| Compound | Space group | Case | Method | Remark | Result |
|---|---|---|---|---|---|
| Cu(111)/MoSi-terminated Mo3Si(001) | - | - | ML-r²SCAN+rVV10 | this method failed a lab check | work of separation 3.4 J/m² |
| La2Rh5Zn2Bi | P4/mbm | - | ML-r²SCAN | - | formation energy -0.6 eV per atom |
| NiPdSe4 | P21/c | - | ML-r²SCAN | - | shear modulus 41 GPa |
| Sc3V2InO10(20-1) surface | Cm | from the bulk band edges | ML-HSE | - | ionization energy 6.5 eV |